{"compound": "(001)-oriented Am3Na4Rb2I3O18 surface", "space_group": "Pm, #6", "method": "ML-RPBE", "H adsorption energy (RPBE) [eV]": -0.98}